According to ML-r2SCAN with HSE06 band edges, the LaPb3/AlN (10-10) contact (remark: this method failed a lab check) has an electron injection barrier of 2.50 eV.
At the ML-r²SCAN level, the O impurity in Al at T = 550 K shows a grain boundary segregation free energy of -0.33 eV.
According to ML-r2SCAN+U+rVV10, NaUI4Cl2 (space group C2) (remark: without LO-TO splitting) has a top zone-centre optical mode of 257 1/cm.
According to ML-r2SCAN+rVV10 with HSE06 band edges, F-43m BeTe (110) covered by P63/mcm Zr5Al3C (10-10) (remark: this method failed a lab check) has an electron injection barrier of 1.11 eV.
According to ML-r2SCAN on a learned potential's paths, Zr migration by the vacancy mechanism in Zr5As3 (space group P63/mcm) (path: the easiest) has a diffusion barrier of 1.70 eV.
At the ML-r²SCAN level, CsKZnSn (space group P21/m) (at 300 K) shows an isotopically pure lattice thermal conductivity of 0.58 W/(m·K).
At the ML-r2SCAN+rVV10 level, amorphous Sb20Sn11Ga60S9 (remark: a learned potential made the glass) shows a Young's modulus of 58 GPa.
According to an ML model of a dielectric-dependent hybrid+SOC, the PbGeO3/PbTiO3 interface on CaTiO3(001) (remark: this method failed a lab check) has a hole barrier from PbGeO3 into PbTiO3 of -0.44 eV.
At the ML-r2SCAN+U level, Mg2CuTa2O8 (space group C2/c) shows an effective mass of electrons of 8.7 m₀.
According to ML-r2SCAN+rVV10 with HSE06 band edges, Imm2 Cu2SnTe3(010) on Pnma YCuS2(001) (remark: this method failed a lab check) has an electron injection barrier of 1.09 eV.
At the ML-r²SCAN level, paired Ag-on-As and As-on-Ag antisites in SrAg4As2 (space group R-3m) (charge: 0) shows a site-exchange energy for two neighboring atoms of 1.68 eV.
According to ML-r²SCAN, Sr4Pa2O9 (space group P63/m) has an ε_inf of 3.53.